{"formula": "Si₂₁Te₃₉Se₄₀ glass", "xc": "ML-r2SCAN+rVV10", "remark": "a learned potential made the glass", "elastic modulus (E) [GPa]": 13.8}
{"formula": "(TiO₂)₀.₉₅₈(Na₂O)₀.₀₄₂ glass", "xc": "ML-r2SCAN+rVV10", "remark": "a learned potential made the glass", "elastic modulus (E) [GPa]": 115}